## non-crystalline In2O3-Al2O3-WO3 (molar ratio 60:13.9:26.1)
ML-r2SCAN with HSE06's shift results
remark: a learned potential made the glass; this method failed a lab check
predicted Tauc gap: 3.32 eV

## non-crystalline SiO2-B2O3 (molar ratio 69.3:30.7)
ML-r2SCAN with HSE06's shift results
remark: a learned potential made the glass; this method failed a lab check
predicted Tauc gap: 8.22 eV

## amorphous Sb52B29Mg19 oxynitride with 16% N
ML-r2SCAN with HSE06's shift results
remark: a learned potential made the glass; this method failed a lab check
predicted Tauc gap: 3.56 eV

## non-crystalline Se58Te29Ge13
ML-r2SCAN with HSE06's shift results
remark: a learned potential made the glass; this method failed a lab check
predicted Tauc gap: 1.08 eV

## non-crystalline S67Se24Ta9
ML-r2SCAN with HSE06's shift results
remark: a learned potential made the glass; this method failed a lab check
predicted Tauc gap: 1.79 eV

## amorphous Ge52Si30Al10La8 oxide
ML-r2SCAN with HSE06's shift results
remark: a learned potential made the glass; this method failed a lab check
predicted Tauc gap: 5.31 eV

## amorphous O59Al41 oxide
ML-r2SCAN with HSE06's shift results
remark: a learned potential made the glass; this method failed a lab check
predicted Tauc gap: 4.97 eV

## non-crystalline Sb89Te11
ML-r2SCAN with HSE06's shift results
remark: a learned potential made the glass; this method failed a lab check
predicted Tauc gap: 0.29 eV